Within ML-HSE, a Se antisite on the Bi site in Bi₂Se₂Te [I4₁md] (remark: further charges may be stable) is found to have a transition level above valence band (0/-1) of 0.58 eV.
Within ML-DD-RSH-CAM, Li on Ca's site in CaAl2O4 [P21/m] (remark: further charges may be stable) is found to have a transition level above valence band (0/-1) of 2.04 eV.
Interstitial F in BaSiF6 [Cmme] was studied in ML-HSE (remark: further charges may be stable), where its transition level above valence band (0/-1) equals 2.93 eV.
Within ML-HSE, C incorporated on the P sublattice in P₂PtSi₃ [P1] (remark: further charges may be stable) is found to have a transition level above valence band (0/-1) of 0.00 eV.
Ni on Cu's site in CuGaO2 [R-3m] was studied in ML-HSE (remark: further charges may be stable), where its transition level above valence band (0/-1) equals 2.35 eV.
Within ML-r2SCAN with HSE06 band edges, Li incorporated on the Mg sublattice in magnesium orthovanadate [R3̄m] (remark: further charges may be stable) is found to have a transition level above valence band (0/-1) of 1.04 eV.
O incorporated on the As sublattice in As₇Ga₈P [F4̄3m] was studied in ML-r2SCAN with HSE06 band edges (remark: further charges may be stable), where its transition level above valence band (0/-1) equals 1.08 eV.
Within ML-r2SCAN with HSE06 band edges, Al incorporated on the Pb sublattice in octalithium plumbate [R3̄] (remark: further charges may be stable) is found to have a transition level above valence band (0/-1) of 1.64 eV.
Within ML-HSE, Co incorporated on the Sc sublattice in scandium oxide [C2/m] (remark: further charges may be stable) is found to have a transition level above valence band (0/-1) of 1.94 eV.
Li incorporated on the Zn sublattice in Co₃O₄Zn [Cm] was studied in ML-DD-RSH-CAM (remark: further charges may be stable), where its transition level above valence band (0/-1) equals 1.34 eV.
Zr on Sb's site in KSbSe2 [C2/c] was studied in ML-r2SCAN with HSE06 band edges (remark: further charges may be stable), where its transition level above valence band (0/-1) equals 1.45 eV.
Pb vacancy in Pb2SeS [P21/m] was studied in ML-r2SCAN+rVV10 with HSE06 band edges (remark: further charges may be stable), where its transition level above valence band (0/-1) equals 0.04 eV.
Within ML-r2SCAN with HSE06 band edges, a Cu antisite on the Si site in CuLa₃S₇Si [P6₃] (remark: further charges may be stable) is found to have a transition level above valence band (0/-1) of 0.83 eV.
A Zn antisite on the S site in Al₂S₅SrZn [Pna2₁] was studied in ML-DD-RSH-CAM (remark: further charges may be stable), where its transition level above valence band (0/-1) equals 3.75 eV.
Within ML-HSE, Cr on Ti's site in Tb2Ti2O5S2 [I4/mmm] (remark: further charges may be stable; 4f levels left out) is found to have a transition level above valence band (0/-1) of 0.56 eV.
The Ni vacancy in FeNiO₈P₂ [P2₁/m] was studied in ML-HSE (remark: further charges may be stable), where its transition level above valence band (0/-1) equals 0.66 eV.
Ga incorporated on the Sn sublattice in In₂O₅Sn [Cmcm] was studied in ML-HSE (remark: further charges may be stable), where its transition level above valence band (0/-1) equals 1.10 eV.
Within ML-HSE, Ge incorporated on the Al sublattice in Al₂Ga₂Na₂S₁₀SiZn [P1̄] (remark: further charges may be stable) is found to have a transition level above valence band (0/-1) of 2.48 eV.
An O self-interstitial in Ba₄Nb₂O₉ [P6₃/m] was studied in ML-r2SCAN with HSE06 band edges (remark: further charges may be stable), where its transition level above valence band (0/-1) equals 2.19 eV.
K incorporated on the Ba sublattice in Ba₂GaTe₅Y [Cmc2₁] was studied in ML-r2SCAN+rVV10 with HSE06 band edges (remark: further charges may be stable), where its transition level above valence band (0/-1) equals 0.08 eV.
Within ML-HSE, Li incorporated on the Be sublattice in BeTe₄Zn₃ [P4̄3m] (remark: further charges may be stable) is found to have a transition level above valence band (0/-1) of 0.08 eV.
The O vacancy in Mn₂O₇Ta₂ [Pba2] was studied in ML-HSE (remark: further charges may be stable), where its transition level above valence band (0/-1) equals 2.95 eV.
Ti incorporated on the W sublattice in MoSe₂Te₂W [P6̄m2] was studied in ML-DD-RSH-CAM (remark: further charges may be stable), where its transition level above valence band (0/-1) equals 0.28 eV.
Co incorporated on the In sublattice in indium(III) telluride [P1̄] was studied in ML-DD-RSH-CAM (remark: further charges may be stable), where its transition level above valence band (0/-1) equals 0.13 eV.